{"compound": "CrMo2Ir3Al3", "space_group": "Pmmm", "system": "neutral Ir vacancy", "method": "ML-r²SCAN", "total magnetic moment change ΔM upon vacancy formation [Bohr magnetons]": 0.016}
{"compound": "Y₆TaO₁₂", "space_group": "R-3, #148", "system": "neutral missing O atom (VO)", "method": "ML-r²SCAN", "total magnetic moment change ΔM upon vacancy formation [Bohr magnetons]": -0.232}
{"compound": "pentatantalum trisilicide (Ta₅Si₃)", "space_group": "I4/mcm, #140", "system": "neutral missing Si atom (VSi)", "method": "ML-r²SCAN", "total magnetic moment change ΔM upon vacancy formation [Bohr magnetons]": 0.002}
{"compound": "Sr5PbP2", "space_group": "I4/mcm", "system": "neutral P vacancy", "method": "ML-r²SCAN", "total magnetic moment change ΔM upon vacancy formation [Bohr magnetons]": 0.018}